## 2L-InIrTe
ML-r²SCAN+rVV10 results
remark: this method failed a lab check
energy per unit area required to separate the layers: 0.509 J m⁻²

## 2L-Mn₂Ac₂S₅
ML-r²SCAN+rVV10 results
remark: this method failed a lab check
energy per unit area required to separate the layers: 0.384 J m⁻²

## 2L-AcPS₄
ML-r²SCAN+rVV10 results
remark: this method failed a lab check
energy per unit area required to separate the layers: 0.248 J m⁻²

## 2L-Li₂WSe₄
ML-r²SCAN+rVV10 results
remark: this method failed a lab check
energy per unit area required to separate the layers: 0.205 J m⁻²

## 2L-Sr₂Al₂S₅
ML-r²SCAN+rVV10 results
remark: this method failed a lab check
energy per unit area required to separate the layers: 0.300 J m⁻²

## 2L-PdPS₃
ML-r²SCAN+rVV10 results
remark: this method failed a lab check
energy per unit area required to separate the layers: 0.276 J m⁻²

## 2L-OsAg₂F₆
ML-r²SCAN+rVV10 results
remark: this method failed a lab check
energy per unit area required to separate the layers: 0.342 J m⁻²

## bilayer NbMn2Te3
ML-r²SCAN+rVV10 results
remark: this method failed a lab check
energy per unit area required to separate the layers: 0.329 J m⁻²